Within ML-hybrid DFT (HSE06), Ba$_{5}$Sb$_{4}$ (Cmce) is found to have a predicted electronic band gap of 0.7 eV.

Sc$_{5}$Nb$_{14}$Tl$_{21}$AsSe$_{32}$ (P6/mmm) was studied in ML-hybrid DFT (HSE06), where its predicted electronic band gap equals 0.0 eV.

VZn2F8 (P-1) was studied in ML-hybrid DFT (HSE06), where its predicted electronic band gap equals 3.3 eV.

Within ML-hybrid DFT (HSE06), C$_{8}$H$_{4}$CaO$_{4}$ (P2$_{1}$/c) is found to have a predicted electronic band gap of 4.3 eV.

Na$_{3}$AsO$_{3}$S (R3c) was studied in ML-hybrid DFT (HSE06), where its predicted electronic band gap equals 4.7 eV.

Within ML-hybrid DFT (HSE06), C$_{11}$H$_{14}$O$_{5}$ (P2$_{1}$) is found to have a predicted electronic band gap of 5.2 eV.

Within ML-DD-RSH-CAM with spin-orbit coupling, Zn$_{4}$S$_{5}$ (C2/m) is found to have a predicted electronic band gap of 3.3 eV.

WSe$_{4}$O$_{5}$F$_{20}$ (P$\bar{1}$) was studied in ML-DD-r²SCANH with spin-orbit coupling, where its predicted electronic band gap equals 9.3 eV.

Within an ML model of an optimally tuned hybrid with spin-orbit coupling, TlLi$_{3}$In$_{6}$SiTe$_{13}$ (P1) is found to have a predicted electronic band gap of 2.0 eV.

Within ML-hybrid DFT (HSE06), Gd$_{2}$MnO$_{4}$ (I4$_{1}$/acd) is found to have a predicted electronic band gap of 2.7 eV.

KPbBiBr$_{6}$ (P$\bar{3}$1c) was studied in ML-hybrid DFT (HSE06), where its predicted electronic band gap equals 3.9 eV.

Within ML-DD-r²SCANH with spin-orbit coupling, GaHfBO$_{5}$ (P$\bar{1}$) is found to have a predicted electronic band gap of 7.3 eV.